Machine-learning estimates, not calculations

[ML-estimated r2SCAN+rVV10] Pm-3m Cu3Au(110) on P-3m1 SiTe2(0001): work of separation = 1.5 J/m²